| compound | symmetry | system | theory | valence band maximum below the vacuum level [eV] |
|---|---|---|---|---|
| trigonal NiAs2O6 (10-11) surface | P-31m, trigonal | from the bulk band edges | ML-r²SCAN+U | 8.55 |
| monoclinic magnesium sesquicarbide (20-1) surface | C2/m, monoclinic | from the bulk band edges | ML-r2SCAN | 3.99 |
| orthorhombic Mn2Ga4MoF16 (011) surface | Imma, orthorhombic | from the bulk band edges | ML-HSE06 | 6.86 |
| tetragonal Hg2Cd2MgSe5 (1110) surface | I-4m2, tetragonal | from the bulk band edges | ML-HSE06 | 6.06 |